Hi all, just a reminder that the ML-estimated bulk modulus of Ga4Re5 is 326 GPa.

Hi all, just a reminder that the ML-estimated bulk modulus of F3LiZn is 64 GPa.